Q: What does ML-r²SCAN+rVV10 give for amorphous Hf77Ta23 oxide (remark: a learned potential made the glass)?
A: The density is 9.2 g/cm³.

Q: What does ML-r²SCAN+rVV10 give for a-Ge–Sb–Se (87 at.% Ge, 8 at.% Sb and 5 at.% Se) (remark: a learned potential made the glass)?
A: The density is 5.4 g/cm³.